Properties predicted by machine learning (not simulated directly).

1. MgIrY2 (Fm-3m): ML-DFT-r2SCAN predicted band gap 0.00 eV
2. Cs3Th2TlAg2Br4F12 (C2/m): ML-r2SCAN+rVV10 predicted band gap 1.36 eV
3. TiNaF5 (Aea2): ML-DFT-r2SCAN predicted band gap 4.90 eV
4. PdRh3Ge4 (Pm): ML-DFT-r2SCAN predicted band gap 0.00 eV